Surrogate-model predictions

crystal	theory	remark	interfacial work of separation [J m⁻²]
Ag (100)/NbGe2 (0001)	surrogate r²SCAN+rVV10	-	2.1
monoclinic MoO2 (010)/Nb2GaC (0001)	surrogate r²SCAN+rVV10	-	3.9
Ti2AlC (0001)/PbS (100)	surrogate r²SCAN+rVV10	this method failed a lab check: work of separation	3.44
I41/a BaWO4(101) on Cmcm NaAlF4(010)	surrogate r²SCAN+rVV10	-	0.56
Mo2GaC (0001)/LaRh2 (100)	surrogate r²SCAN+rVV10	-	4.03
K(110) on MoB2(10−14) (rhombohedral MoB2 structure)	surrogate r²SCAN+rVV10	this method has passed no lab check, and failed one on pairs that react	1.3
Hf3AlN (010)/AuZn (100)	surrogate r²SCAN+rVV10	-	4.03
NdTe (100)/Ta (110)	surrogate r²SCAN+rVV10	-	2.14
P21/m Ta2Se3(10-1) on Fm-3m RbBr(100)	surrogate r²SCAN+rVV10	this method failed a lab check: work of separation	0.3
NbSe2 (0001)/Zr5Te6 (10-10)	surrogate r²SCAN+rVV10	-	0.49
CaSe (100)/ZnTe (110)	surrogate r²SCAN+rVV10	-	0.42
Co2FeAl (111)/PtGe2 (010)	surrogate r²SCAN+rVV10	-	3.28
Re (0001) on a SrMoO4 (112) substrate	surrogate r²SCAN+rVV10	this method failed a lab check: a work of adhesion's change between two substrates	0.83
BaBiO3 (010)/cubic BN (110)	surrogate r²SCAN+rVV10	-	1.95
ZnSnF6 (01-12)/hexagonal GaN (10-10)	surrogate r²SCAN+rVV10	-	0.83
TiAl(101) on AlPO4(10−12) (berlinite structure)	surrogate r²SCAN+rVV10	this method failed a lab check: a work of adhesion's change between two substrates	1.16
PdGa (100)/SrS (100)	surrogate r²SCAN+rVV10	this method failed a lab check: work of separation	0.76
Dy (0001)/ZrH2 (101)	surrogate r²SCAN+rVV10	-	2.24
MoSi2 (101)/Nb2C (201)	surrogate r²SCAN+rVV10	-	4.06
I4/m Nb5Se4(100) on P63/mmc Cr2AlC(0001)	surrogate r²SCAN+rVV10	-	2.13
Pd3Sn (110)/UO3 (110)	surrogate r²SCAN+rVV10	this method failed a lab check: work of separation	1.1
ScPtSb (110)/KHgF3 (110)	surrogate r²SCAN+rVV10	-	2.66
Ce (001) on a Ta3N5 (110) substrate	surrogate r²SCAN+rVV10	this method failed its lab check	2.47
ZrB2 (0001)/TiO2 (101) [P42/mnm]	surrogate r²SCAN+rVV10	this method failed a lab check: work of separation	3.51